compound	functional	interfacial energy γ [J m⁻²]
TaPd<sub>3</sub>/AlGaAs<sub>2</sub>(001) metal-semiconductor junction	ML-DFT-r2SCAN	0.63
Re3B on O-terminated diamond(001)	ML-DFT-r2SCAN	-0.25
W<sub>5</sub>Si<sub>3</sub>/AlGaN<sub>2</sub>(0001) metal-semiconductor junction	ML-DFT-r2SCAN	2.00
RhSn/BeTe(110) metal-semiconductor junction	ML-DFT-r2SCAN	0.98
PdTe2 on H-terminated diamond(110)	ML-DFT-r2SCAN	-0.25
LaPd5 on InAlP2(001)	ML-DFT-r2SCAN	-0.36
W<sub>2</sub>B/ZnTe(110) metal-semiconductor junction	ML-DFT-r2SCAN	2.19
Ta2Si on InAlP2(110)	ML-DFT-r2SCAN	1.28